F$_{\mathrm{Se}}$ in RhPSe in #198 (under the most favorable growth conditions for the defect) was studied in ML-r²SCAN with HSE06 band edges (remark: further charges may be stable), where its defect formation energy at mid-gap equals 1.8 eV. F$_{\mathrm{S}}$ in RhSbS in #61 (under the most favorable growth conditions for the defect) was studied in ML-r²SCAN with HSE06 band edges (remark: further charges may be stable), where its defect formation energy at mid-gap equals 1.3 eV. Li$_{\mathrm{Zn}}$ in ordered Cd$_{0.5}$Zn$_{0.5}$S in #33 (under the most favorable growth conditions for the defect) was studied in ML-r²SCAN with HSE06 band edges (remark: further charges may be stable), where its defect formation energy at mid-gap equals 0.2 eV. Ga on B's site in Li3BN2 in P21/c (in the growth that favours it most) was studied in ML-r²SCAN with HSE06 band edges (remark: further charges may be stable), where its defect formation energy at mid-gap equals 2.0 eV. Y on Tb's site in Tb3CuSiSe7 in P63 (in the growth that favours it most) was studied in ML-r²SCAN with HSE06 band edges (remark: further charges may be stable), where its defect formation energy at mid-gap equals 0.0 eV. Within an ML model of the study of a defect (r²SCAN, against HSE06's band edges), In on Sn's site in Be2Sn2AsP3 in C2 (remark: further charges may be stable) is found to have a mid-gap defect formation energy in the most favourable chemical-potential limit of 0.3 eV. Within an ML model of the study of a defect (r²SCAN+rVV10, against HSE06's band edges), interstitial H in NaAuB13C in P63 (remark: further charges may be stable) is found to have a mid-gap defect formation energy in the most favourable chemical-potential limit of 1.6 eV. Interstitial H in CdS2 in Pa-3 (in the growth that favours it most) was studied in ML-r²SCAN with HSE06 band edges (remark: further charges may be stable), where its defect formation energy at mid-gap equals 1.0 eV. Within ML-r²SCAN with HSE06 band edges, F$_{\mathrm{O}}$ in BaRb$_{2}$P$_{4}$O$_{12}$ in #82 (under the most favorable growth conditions for the defect) (remark: further charges may be stable) is found to have a defect formation energy at mid-gap of 0.9 eV. La$_{\mathrm{Sr}}$ in SrO$_{3}$ in #41 was studied in an ML model of the study of a defect (r²SCAN, against HSE06's band edges, with one trapped carrier's self-interaction removed) (remark: further charges may be stable), where its mid-gap defect formation energy in the most favourable chemical-potential limit equals 0.4 eV. Interstitial Se in ErLiSe2 in P212121 (in the growth that favours it most) was studied in ML-r²SCAN with HSE06 band edges (remark: further charges may be stable), where its defect formation energy at mid-gap equals 1.5 eV. Ga$_{\mathrm{As}}$ in PtSi$_{3}$As$_{2}$ in #1 (under the most favorable growth conditions for the defect) was studied in ML-r²SCAN with HSE06 band edges (remark: further charges may be stable), where its defect formation energy at mid-gap equals 1.2 eV. Vac$_{\mathrm{S}}$ in Bi$_{2}$Cs$_{4}$S$_{5}$ in #8 (under the most favorable growth conditions for the defect) was studied in ML-r²SCAN with HSE06 band edges (remark: further charges may be stable), where its defect formation energy at mid-gap equals 0.8 eV. Within ML-r²SCAN+rVV10 with HSE06 band edges, Vac$_{\mathrm{Ni}}$ in NiTaCs$_{2}$S$_{4}$ in #70 (under the most favorable growth conditions for the defect) (remark: further charges may be stable) is found to have a defect formation energy at mid-gap of 0.9 eV. Au$_{\mathrm{i}}$ in C$_{18}$H$_{26}$N$_{4}$O$_{12}$Zn in #2 was studied in an ML model of the study of a defect (r²SCAN, against HSE06's band edges, with one trapped carrier's self-interaction removed) (remark: further charges may be stable), where its mid-gap defect formation energy in the most favourable chemical-potential limit equals 2.5 eV. La$_{\mathrm{Mg}}$ in Hg$_{2}$Mg$_{6}$BaTe$_{9}$ in #14 (under the most favorable growth conditions for the defect) was studied in ML-r²SCAN with HSE06 band edges (remark: further charges may be stable), where its defect formation energy at mid-gap equals 1.0 eV. Ta on Sc's site in ScGa3N4 in Cm (in the growth that favours it most) was studied in ML-r²SCAN with HSE06 band edges (remark: further charges may be stable), where its defect formation energy at mid-gap equals -0.8 eV. Zn$_{\mathrm{Ga}}$ in Ga$_{4}$SiO$_{8}$ in #12 (under the most favorable growth conditions for the defect) was studied in ML-r²SCAN with HSE06 band edges (remark: further charges may be stable), where its defect formation energy at mid-gap equals 0.9 eV. Within an ML model of the study of a defect (r²SCAN, against HSE06's band edges), Al$_{\mathrm{Cu}}$ in Al$_{3}$CuP$_{2}$S$_{2}$ in #115 (remark: further charges may be stable) is found to have a mid-gap defect formation energy in the most favourable chemical-potential limit of 1.0 eV. Within ML-r²SCAN with HSE06 band edges, Sc on Ca's site in CaF2 in Fm-3m (in the growth that favours it most) (remark: further charges may be stable) is found to have a defect formation energy at mid-gap of -2.3 eV. H$_{\mathrm{i}}$ in Nb$_{3}$GaO$_{9}$ in #26 was studied in an ML model of the study of a defect (r²SCAN, against HSE06's band edges, with one trapped carrier's self-interaction removed) (remark: further charges may be stable), where its mid-gap defect formation energy in the most favourable chemical-potential limit equals -0.7 eV. Within ML-r²SCAN with HSE06 band edges, Te$_{\mathrm{As}}$ in RhAs$_{2}$ in #14 (under the most favorable growth conditions for the defect) (remark: further charges may be stable) is found to have a defect formation energy at mid-gap of 0.3 eV. Within ML-r²SCAN+rVV10 with HSE06 band edges, a vanadium-for-Si substitution in Ba$_{2}$SiSe$_{4}$ in #11 (under the most favorable growth conditions for the defect) (remark: further charges may be stable) is found to have a defect formation energy at mid-gap of 0.1 eV. Zn$_{\mathrm{Ag}}$ in InZn$_{2}$AgTe$_{4}$ in #121 (under the most favorable growth conditions for the defect) was studied in ML-r²SCAN+rVV10 with HSE06 band edges (remark: further charges may be stable), where its defect formation energy at mid-gap equals 0.3 eV. H$_{\mathrm{i}}$ in MgSiO$_{3}$ in #14 was studied in an ML model of the study of a defect (r²SCAN, against HSE06's band edges) (remark: further charges may be stable), where its mid-gap defect formation energy in the most favourable chemical-potential limit equals 1.3 eV. H$_{\mathrm{i}}$ in Al$_{5}$Mg$_{3}$BiTe$_{9}$ in #1 was studied in an ML model of the study of a defect (r²SCAN, against HSE06's band edges) (remark: further charges may be stable), where its mid-gap defect formation energy in the most favourable chemical-potential limit equals 1.3 eV. Ga$_{\mathrm{Si}}$ in spinel Zn$_{2}$SiO$_{4}$ (under the most favorable growth conditions for the defect) was studied in ML-r²SCAN with HSE06 band edges (remark: further charges may be stable), where its defect formation energy at mid-gap equals 0.5 eV. Co$_{\mathrm{Hg}}$ in HgS in #44 (under the most favorable growth conditions for the defect) was studied in ML-r²SCAN+rVV10 with HSE06 band edges (remark: further charges may be stable), where its defect formation energy at mid-gap equals 0.4 eV. Within ML-r²SCAN with HSE06 band edges, Mn$_{\mathrm{Li}}$ in TaLi$_{5}$O$_{5}$ in #12 (under the most favorable growth conditions for the defect) (remark: further charges may be stable) is found to have a defect formation energy at mid-gap of -0.4 eV. Na$_{\mathrm{Hg}}$ in SnHgNa$_{2}$Te$_{4}$ in #121 (under the most favorable growth conditions for the defect) was studied in ML-r²SCAN+rVV10 with HSE06 band edges (remark: further charges may be stable), where its defect formation energy at mid-gap equals 0.6 eV. O vacancy in Mg4SnGe3O12 in Pm-3m was studied in an ML model of the study of a defect (r²SCAN, against HSE06's band edges) (remark: further charges may be stable), where its mid-gap defect formation energy in the most favourable chemical-potential limit equals 0.1 eV. Vac$_{\mathrm{Mg}}$ in SnMg$_{6}$O$_{8}$ in #225 (under the most favorable growth conditions for the defect) was studied in ML-r²SCAN with HSE06 band edges (remark: further charges may be stable), where its defect formation energy at mid-gap equals 1.8 eV.